AgMgS$_3$ (space group C2/c) by ML-r2SCAN -> heat of formation -0.58 eV/atom
tetragonal HfO$_2$(100)/orthorhombic TlI(001) interface, coincidence cell 2 by ML-r2SCAN+rVV10 with HSE06 band edges -> VBO (film − the substrate) -1.97 eV
VGeTe$_3$ in bilayer form by ML-r2SCAN+rVV10 (remark: this method failed a lab check) -> W$_{sep}$ 0.299 J/m2
Bi$_2$Se$_3$Sr$_6$(20-1) slab (space group C2/m) by ML-r2SCAN -> E$_{vac}$ − E$_{VBM}$ 3.16 eV
LaS$_3$Sc (space group Pnma) by ML-HSE06 -> ε$_{inf}$ 6.77
Co$_3$FeMg$_5$O$_{25}$P$_6$ (space group C2/c) by ML-r2SCAN+U -> valence-band hole effective mass 16.4 m_0
AsGe$_2$ReSeTa (space group P4/nmm) by ML-r2SCAN -> estimated energy band gap 0.00 eV
amorphous 39.7B$_2$O$_3$–41.3SiO$_2$–19P$_2$O$_5$ (mol%) by ML-r2SCAN (remark: a learned potential made the glass) -> static dielectric constant ε$_0$ 3.95
copper containing dissolved titanium at 450 kelvin by ML-r2SCAN -> ΔG$_{seg}$ at grain boundaries -0.46 eV
Cmcm YSi(010) on Pmn21 Cu2CdSiS4(010) by ML-r2SCAN+rVV10 with HSE06 band edges (remark: this method failed a lab check) -> E$_c$ − E$_F$ at the interface 0.60 eV
AcSbTe$_3$ (space group P2/m), actinium diffusion via vacancies, ion charge: 3, path: the easiest by ML-HSE06 on a learned potential's paths -> activation barrier for hopping 1.43 eV
B$_4$CaSe$_7$ (space group P2/m) by ML-r2SCAN -> static relative permittivity 12.4
Fe$_4$HfO$_{12}$Zr$_2$ (space group Pmmn) by ML-HSE06 -> heat of formation -2.55 eV/atom
Cd$_2$Ga$_{20}$Hg$_3$Ni$_5$Sr$_5$ (space group P4/mmm) by ML-r2SCAN -> heat of formation -0.34 eV/atom
Fe-microcline (FeKO$_8$Si$_3$) by ML-r2SCAN+U -> valence-band hole effective mass 12.5 m_0
F-43m NbRuSb(100) on F-43m ZnSe(110) by ML-r2SCAN+rVV10 with HSE06 band edges -> VBO (film − the substrate) 0.92 eV